According to ML-r2SCAN, a-SiO2 covered by HfRh (remark: a learned potential made the glass; this method failed a lab check) has an effective workfunction Φ_eff of 3.93 eV.

According to ML-r²SCAN+rVV10, amorphous Al0.52Si0.25Sc0.23O1.63 (remark: a learned potential made the glass) has a ΔEf of -3.27 eV per atom.

According to ML-optB86b-vdW, Al2SbTe4 (R-3m, #166) has a ΔHf of -0.25 eV per atom.

According to ML-r²SCAN+rVV10 with HSE06 band edges, monolayer α-In2Se3 (tetrahedral In down) in contact with TiC(100) (remark: this method failed a lab check) has an n-type barrier height of 0.55 eV.

According to ML-r2SCAN, Ba2BiO6Ta (I4/m, #87) (remark: without LO-TO splitting) has a highest optical phonon frequency at Γ of 768 cm⁻¹.

According to ML-r²SCAN+U, MoO6WZn2 (P21, #4) has an electron effective mass of 1.75 m_e.

According to ML-r²SCAN+rVV10 and HSE06, C16H13NO3S (P-1, #2) has an optical permittivity ε_opt of 3.06.

At the ML-r2SCAN level, N6ScTa5 (P31m, #157) shows a plasma frequency of 3.17 eV.